Estimated by a model fitted to DFT

ML-r2SCAN+rVV10 run on Cmcm CaAg(010) on R-3 CaMgC2O6(10-14) (remark: this method failed a lab check: work of separation) finished: work of separation W_sep = 0.9 J/m^2
ML-r2SCAN+rVV10 run on ruthenium(10-10) [P6_3/mmc] on top of calcium tungstate (101) [I4_1/a] (remark: this method failed a lab check: work of separation) finished: work of separation W_sep = 1.02 J/m^2
ML-r2SCAN+rVV10 run on dirhodium phosphide (100) [Fm-3m] on top of praseodymium oxychloride (001) [P4/nmm] (remark: this method failed a lab check: work of separation) finished: work of separation W_sep = 1.03 J/m^2
ML-r2SCAN+rVV10 run on HfMo2(111) [Fd-3m] on top of holmium(0001) [P6_3/mmc] finished: work of separation W_sep = 3.78 J/m^2
ML-r2SCAN+rVV10 run on α-cristobalite-structured silica(101) covered by gold(111) (remark: this method failed a lab check: a work of adhesion's change between two substrates) finished: work of separation W_sep = 0.34 J/m^2
ML-r2SCAN+rVV10 run on praseodymium dihydride (111) [Fm-3m] on top of iron(110) [Im-3m] finished: work of separation W_sep = 2.75 J/m^2
ML-r2SCAN+rVV10 run on chromium nitride (100) [Fm-3m] on top of tantalum borate (110) [I4_1/amd] finished: work of separation W_sep = 1.2 J/m^2
ML-r2SCAN+rVV10 run on Cmcm NiB(111) on Cmcm CaAg(010) finished: work of separation W_sep = 2.1 J/m^2
ML-r2SCAN+rVV10 run on Fm-3m Al(111) on P-6m2 ZrTe(10-11) finished: work of separation W_sep = 2.11 J/m^2
ML-r2SCAN+rVV10 run on La-ended lanthanum oxyorthosilicate (010) covered by rhodium(111) (remark: this method failed a lab check: a work of adhesion's change between two substrates) finished: work of separation W_sep = 1.2 J/m^2
ML-r2SCAN+rVV10 run on sodium(100) [Im-3m] on top of titanium hydride (112) [I4/mmm] finished: work of separation W_sep = 0.71 J/m^2
ML-r2SCAN+rVV10 run on Li(110) on Sc-ended ScB2(0001) (aluminium diboride structure) (remark: this method has passed no lab check, and failed one on pairs that react) finished: work of separation W_sep = 1.61 J/m^2
ML-r2SCAN+rVV10 run on copper dialuminide (101) [I4/mcm] on top of Ti6O(10-10) [P-31c] finished: work of separation W_sep = 3.86 J/m^2
ML-r2SCAN+rVV10 run on hafnium carbide (100) [Fm-3m] on top of niobium nitride (10-10) [P-6m2] finished: work of separation W_sep = 1.44 J/m^2
ML-r2SCAN+rVV10 run on lanthanum tantalate (001) [P2_1/c] on top of Ho2O2Se(01-11) [P-3m1] finished: work of separation W_sep = 1.14 J/m^2
ML-r2SCAN+rVV10 run on copper(111) [Fm-3m] on top of YIr2(110) [Fd-3m] finished: work of separation W_sep = 3.39 J/m^2